Estimates from a network trained on simulations for known or invented materials

Task: estimate the ML-r2SCAN+rVV10 result for Ba2MnInSe5 (C2/m).
Answer: predicted VBM–CBM gap 0.00 eV

Q: What does ML-r²SCAN give for TiSi2Ag2OsW5 (C2/m)?
A: The predicted VBM–CBM gap is 0.00 eV.

Q: What does ML-r2SCAN, quasi-harmonic to first order give for tetragonal MgPd$_9$Sn$_2$ (P$\bar{4}$m2)?
A: The r²SCAN orientation-averaged coefficient of linear thermal expansion at 300 K is 13.6 ppm/K.

Q: What does ML-r²SCAN give for Ca2RhSi (Cmc21)?
A: The bare plasma frequency ω$_{pl}$ is 3.29 eV.

Task: estimate the ML-HSE result for Cl on O's site in Bi3O2S3 (I4/mmm) (remark: further charges may be stable).
Answer: (0/1+) defect level above the top of the valence band 0.84 eV

Task: estimate the ML-r2SCAN+rVV10 result for a-Zr$_{0.8}$Al$_{0.2}$O$_{1.9}$ (remark: a learned potential made the glass).
Answer: energy of formation -3.59 eV per atom

Q: What does ML-r2SCAN+rVV10 give for monolayer h-BN on Ni(111)?
A: The work of separation without relaxation is 0.79 J/m2.

Task: estimate the ML-r²SCAN result for P and Sb on each other's sites in SbO(PO4) (P212121) (charge: 0).
Answer: antisite pair formation energy (nearby sites) 3.42 eV

Q: What does ML-HSE06 + SOC give for the In$_{0.25}$Ga$_{0.75}$As$_{0.1875}$Sb$_{0.8125}$/In$_{0.1875}$Al$_{0.8125}$As$_{0.6875}$Sb$_{0.3125}$ heterojunction, (110) orientation, at the in-plane lattice constant of InP (remark: this method failed a lab check)?
A: The barrier height for electrons going from the first layer to the second layer is 0.34 eV.

Task: estimate the ML-r2SCAN+rVV10 result for a barium (110)/barium tungstate (001) (scheelite structure) stack (remark: this method failed a lab check).
Answer: ideal work of separation (W$_{sep}$) 0.71 J/m2

Task: estimate the ML-r2SCAN+rVV10 with HSE06 band edges result for ZrRu (110)/cadmium metaarsenate (10$\bar{1}$0) (remark: this method failed a lab check).
Answer: Φ$_{Bn}$ 0.12 eV

Task: estimate the ML-r2SCAN+rVV10, without spin-orbit coupling, averaged at 300 K, over all directions result for orthorhombic ScGaS$_3$ (Cmc2$_1$).
Answer: average hole effective mass 0.86 m0